Surrogate-model predictions.

| Crystal | Symmetry | Case | Theory | Remark | Electron affinity [eV] |
|---|---|---|---|---|---|
| orthorhombic NiY2SrO5 | No. 71 | (110) face, from the bulk band edges | ML-hybrid DFT (HSE06) | - | 0.72 |
| orthorhombic VMgNiO4 | No. 63 | (010) face, from the bulk band edges | ML-DFT (r2SCAN) | - | 5.00 |
| monoclinic La2PCdO6 | No. 14 | (001) face, from the bulk band edges | ML-r²SCAN+U | - | 1.29 |
| Ag2CrO2(TaO4) | C2/m | (201) surface, from the bulk band edges | ML-hybrid DFT (HSE06) | - | 5.57 |
| tetragonal GaBe2AgS4 | No. 121 | (110) face, from the bulk band edges | ML-DFT (r2SCAN) | - | 3.22 |
| triclinic PtSi3P2 | No. 1 | (014) face, from the bulk band edges | ML-DFT (r2SCAN) | - | 4.54 |
| monoclinic MnSi3O4F8 | No. 8 | (010) face, from the bulk band edges | ML-r²SCAN+U | - | 7.42 |
| orthorhombic YVO4 (yttrium orthovanadate) | No. 63 | (131) face, from the bulk band edges | ML-DFT (r2SCAN) | - | 4.01 |
| ZnGa4Sb4Te | R3m | (0001) surface, from the bulk band edges | ML-r²SCAN+rVV10 | - | 4.10 |
| rhombohedral NaBiF6 (sodium hexafluorobismuthate) | No. 148 | (01-12) face, from the bulk band edges | ML-DFT (r2SCAN) | - | 6.79 |
| Ga2AlAs3 | I-4m2 | (001) surface, from the bulk band edges | ML-r²SCAN+rVV10 | - | 3.60 |
| rhombohedral V7La7O30 | No. 148 | (11-20) face, from the bulk band edges | ML-hybrid DFT (HSE06) | - | 4.11 |
| monoclinic Cd6Al4Te3Se9 | No. 5 | (10-3) face, from the bulk band edges | ML-r²SCAN+rVV10 | - | 4.26 |
| monoclinic LiP3H2 | No. 14 | (31-1) face, from the bulk band edges | ML-DFT (r2SCAN) | - | 2.97 |
| hexagonal AlFeNd3Se7 | No. 173 | (10-10) face, from the bulk band edges | ML-hybrid DFT (HSE06) | 4f levels left out | 3.49 |
| tetragonal ZnMgGeO4 | No. 91 | (110) face, from the bulk band edges | ML-hybrid DFT (HSE06) | - | 3.12 |
| monoclinic YGeSiH4BrF2 | No. 10 | (001) face, from the bulk band edges | ML-DFT (r2SCAN) | - | 3.11 |
| KSrPS4 | Pnma | (302) surface, from the bulk band edges | ML-hybrid DFT (HSE06) | - | 2.14 |
| hexagonal Ge2As2Te5 | No. 186 | (10-10) face, from the bulk band edges | ML-hybrid DFT (HSE06) | - | 4.10 |
| orthorhombic Zn2S3 | No. 20 | (001) face, from the bulk band edges | ML-DFT (r2SCAN) | - | 3.67 |
| tetragonal Sr3Al2O6 (tristrontium aluminate) | No. 139 | (101) face, from the bulk band edges | ML-DFT (r2SCAN) | - | 1.83 |
| monoclinic Bi3AsO6 | No. 11 | (10-1) face, from the bulk band edges | ML-hybrid DFT (HSE06) | - | 2.61 |
| tetragonal Be24H20BBi | No. 121 | (110) face, from the bulk band edges | ML-r²SCAN+rVV10 | - | 2.82 |
| monoclinic Ca2SrO3 | No. 12 | (110) face, from the bulk band edges | ML-DFT (r2SCAN) | - | 0.20 |
| Ba3Sc2Se6 | I4/mmm | (001) surface, from the bulk band edges | ML-DFT (r2SCAN) | - | 3.31 |
| monoclinic InCo4BaO7 | No. 4 | (100) face, from the bulk band edges | ML-hybrid DFT (HSE06) | - | 3.26 |
| Mg2CdZnS4 | I-42m | (102) surface, from the bulk band edges | ML-DFT (r2SCAN) | - | 3.67 |
| rhombohedral MoV6Se14 | No. 146 | (01-12) face, from the bulk band edges | ML-hybrid DFT (HSE06) | - | 4.82 |
| Ba3LaIrS6 | R-3c | (10-11) surface, from the bulk band edges | ML-DFT (r2SCAN) | - | 2.34 |
| Cs2RbRhF6 | Fm-3m | (111) surface, from the bulk band edges | ML-DFT (r2SCAN) | - | 0.96 |
| triclinic CuSrP2O7 | No. 2 | (201) face, from the bulk band edges | ML-DFT (r2SCAN) | - | 4.84 |
| orthorhombic As4Te3 | No. 58 | (120) face, from the bulk band edges | ML-hybrid DFT (HSE06) | - | 4.06 |